Crystal; Space group; Method; Total infrared intensity [km/mol]
Mg2AlRhO5; Pna21; ML-r2SCAN; 6060